Estimates, from a fitted model

Columns: ML-estimated Young's modulus E [GPa]; ML-estimated modulus of compression [GPa]; ML-estimated highest phonon frequency [cm^-1]
Zr₀.₈₇Y₀.₁₃O₁.₉₂₆ (Fm-3m, No. 225) = 220, 188, 757
Sr(HS)2 = 27, 20.8, 3087
Ti3Nb2B3N2 = 460, 256, 771
NbMoPd₆ = 240, 206, 227
Ba₂P₂O₂Se₃ = 41, 29.7, 995
Fe2.65Ge1.35N0.86 = 180, 170, 583
Y₂MgGe₂ = 140, 76, 268
LuZn2Si2 = 120, 88, 374
Zr₄NbTi₄P = 150, 115, 371
Co0.8Rh0.2 = 220, 191, 262
V0.8Ta0.2 = 120, 178, 326
HfZrCoNbMoC₅ (Fm-3m, No. 225) = 380, 262, 758
CsCd₂ = 17, 14.7, 125
La₅In₄ = 57, 49.1, 144
CeMnGe₂ = 120, 87, 266
Nb2In0.05Sn0.95C = 210, 178, 615
Ta₀.₆₄Nb₀.₃₆Se₂ = 68, 47.9, 290
Rb₆Li₃Eu₂V₃O₁₅ = 64, 54, 878
ScRh₃B₀.₆C₀.₄ = 240, 218, 630
InH₂ (indium dihydride) = 25, 15.8, 1900
In6Ce7Ni7.19Ge0.81 = 90, 78, 229
ZnIn = 30, 53, 127
LiSi₂ = 90, 64, 474
Sr11Cu2 = 15, 14.1, 130
CuPd₄ = 140, 180, 220
Dy0.667Yb0.6136Lu0.0534Gd0.667Si2O7 = 180, 148, 1054
Sm₂Ti₂S₇ = 100, 82, 389
Bi2Os2O7 = 210, 187, 661
Ti₀.₈₆W₀.₁₄C = 490, 260, 715
NbAlV = 210, 161, 401
GaVAg (Im-3m) = 140, 121, 255
Ba0.92Ni4Sb11.34Sn0.66 = 110, 78, 217